ML-r²SCAN with HSE06 band edges gives TiN on 4H-SiC(000-1) (remark: this method failed a lab check) an n-type Schottky barrier height of 0.9 eV.
ML-r²SCAN with HSE06 band edges predicts that ErPt2/AlGaAs2(110) (remark: this method failed a lab check; 4f levels left out) has an n-type Schottky barrier height of 0.9 eV.
ML-r²SCAN with HSE06 band edges predicts that TaRh3/AlN(10-10) (remark: this method failed a lab check) has an n-type Schottky barrier height of 2.9 eV.
ML-r²SCAN with HSE06 band edges gives PtSn/AlN(10-10) (remark: this method failed a lab check) an n-type Schottky barrier height of 3.1 eV.
ML-r²SCAN with HSE06 band edges predicts that TaRh3/Si(111) (remark: this method failed a lab check) has an n-type Schottky barrier height of 0.6 eV.
ML-r²SCAN with HSE06 band edges gives ScGa2/AlGaN2(10-10) (remark: this method failed a lab check) an n-type Schottky barrier height of 1.6 eV.
ML-r²SCAN with HSE06 band edges predicts that NbO on H-terminated diamond(001) (remark: this method failed a lab check) has an n-type Schottky barrier height of 4.7 eV.
ML-r²SCAN with HSE06 band edges predicts that GdSi on 4H-SiC(000-1) (remark: this method failed a lab check; 4f levels left out) has an n-type Schottky barrier height of 2.3 eV.
ML-r²SCAN with HSE06 band edges predicts that NbZn3 on AlGaN2(000-1) (remark: this method failed a lab check) has an n-type Schottky barrier height of 2.5 eV.
ML-r²SCAN with HSE06 band edges predicts that Y5Sn3 on Si(111), with segregated Pt (remark: this method failed a lab check) has an n-type Schottky barrier height of 0.3 eV.
ML-r²SCAN with HSE06 band edges gives PdCu on Si(110), with segregated Te (remark: this method failed a lab check) an n-type Schottky barrier height of 0.4 eV.
ML-r²SCAN with HSE06 band edges gives Mo3Ga/GaN(000-1) (remark: this method failed a lab check) an n-type Schottky barrier height of 1.0 eV.
ML-r²SCAN with HSE06 band edges predicts that HfNi2Si2 on O-terminated diamond(001) (remark: this method failed a lab check) has an n-type Schottky barrier height of 3.0 eV.
ML-r²SCAN with HSE06 band edges predicts that YCu5/Si(100), with Hf segregation (remark: this method failed a lab check) has an n-type Schottky barrier height of 0.2 eV.
ML-r²SCAN with HSE06 band edges gives Pd5In3/Si(111), with Cl segregation (remark: this method failed a lab check) an n-type Schottky barrier height of 0.6 eV.
ML-r²SCAN with HSE06 band edges predicts that Ta2C/AlGaSb2(001) (remark: this method failed a lab check) has an n-type Schottky barrier height of 0.4 eV.
ML-r²SCAN with HSE06 band edges gives PdSn/BAs(001) (remark: this method failed a lab check) an n-type Schottky barrier height of 1.4 eV.
ML-r²SCAN with HSE06 band edges gives Mo2S3/6H-SiC(0001) (remark: this method failed a lab check) an n-type Schottky barrier height of 0.4 eV.
ML-r²SCAN with HSE06 band edges predicts that VPt on CdTe(001) (remark: this method failed a lab check) has an n-type Schottky barrier height of 0.6 eV.
ML-r²SCAN with HSE06 band edges predicts that Ti2N/GaN(0001) (remark: this method failed a lab check) has an n-type Schottky barrier height of 0.7 eV.
ML-r²SCAN with HSE06 band edges predicts that Ta2B/AlGaN2(000-1) (remark: this method failed a lab check) has an n-type Schottky barrier height of 1.2 eV.
ML-r²SCAN with HSE06 band edges gives HfB2/Si(110), with Sr segregation (remark: this method failed a lab check) an n-type Schottky barrier height of 0.4 eV.
ML-r²SCAN with HSE06 band edges gives NbO on Si(110) (remark: this method failed a lab check) an n-type Schottky barrier height of 0.4 eV.
ML-r²SCAN with HSE06 band edges gives SrSi/α-Ga2O3(0001) (remark: this method failed a lab check) an n-type Schottky barrier height of -0.1 eV.
ML-r²SCAN with HSE06 band edges predicts that PtSi/ZnTe(001) (remark: this method failed a lab check) has an n-type Schottky barrier height of 1.3 eV.
ML-r²SCAN with HSE06 band edges predicts that Hf2Pd/ZnTe(110) (remark: this method failed a lab check) has an n-type Schottky barrier height of 0.9 eV.
ML-r²SCAN with HSE06 band edges gives TiAl3/O-terminated diamond(100) (remark: this method failed a lab check) an n-type Schottky barrier height of 2.9 eV.
ML-r²SCAN with HSE06 band edges predicts that Fe3Si/GaSb(100) (remark: this method failed a lab check) has an n-type Schottky barrier height of 0.4 eV.
ML-r²SCAN with HSE06 band edges predicts that LaSe/ZnO(0001) (remark: this method failed a lab check) has an n-type Schottky barrier height of -0.5 eV.
ML-r²SCAN with HSE06 band edges predicts that TiP on N-terminated diamond(001) (remark: this method failed a lab check) has an n-type Schottky barrier height of 3.3 eV.
ML-r²SCAN with HSE06 band edges predicts that Pt3In/Si(110), with B segregation (remark: this method failed a lab check) has an n-type Schottky barrier height of 0.8 eV.
ML-r²SCAN with HSE06 band edges predicts that RhGe/β-Ga2O3(-201) (remark: this method failed a lab check) has an n-type Schottky barrier height of 0.6 eV.